{"formula": "Mg2ZnO3", "sg": "P-3m1, #164", "case": "Cu_{Zn} center", "xc": "ML-r²SCAN with HSE06 band edges", "remark": "further charges may be stable", "(0/−) CTL above the VBM [eV]": 3.6}
{"formula": "BAs", "sg": "P6_3mc, #186", "case": "Fe_{As} center", "xc": "ML-r²SCAN with HSE06 band edges", "remark": "further charges may be stable", "(0/−) CTL above the VBM [eV]": 0.5}
{"formula": "CuIn3P2Te2", "sg": "P-4m2, #115", "case": "Li_{Cu} center", "xc": "ML-r²SCAN+rVV10 with HSE06 band edges", "remark": "further charges may be stable", "(0/−) CTL above the VBM [eV]": 0.8}
{"formula": "ordered CaGe0.5Si0.5N2", "sg": "I-4, #82", "case": "C_{N} center", "xc": "ML-DD-RSH-CAM", "remark": "further charges may be stable", "(0/−) CTL above the VBM [eV]": 2.3}
{"formula": "Y2OS2", "sg": "P21/c", "case": "V on Y's site", "xc": "ML-HSE06", "remark": "further charges may be stable", "(0/−) CTL above the VBM [eV]": 2.0}
{"formula": "SrY6O4(PO4)4", "sg": "P-1, #2", "case": "Sr_{Y} center", "xc": "ML-DD-RSH-CAM", "remark": "further charges may be stable", "(0/−) CTL above the VBM [eV]": 2.2}
{"formula": "ZnIn2SnP4", "sg": "I-42m", "case": "Ni on Sn's site", "xc": "ML-r²SCAN with HSE06 band edges", "remark": "further charges may be stable", "(0/−) CTL above the VBM [eV]": 0.4}
{"formula": "CaGeO3", "sg": "P-1, #2", "case": "Al_{Ge} center", "xc": "ML-HSE06", "remark": "further charges may be stable", "(0/−) CTL above the VBM [eV]": 1.3}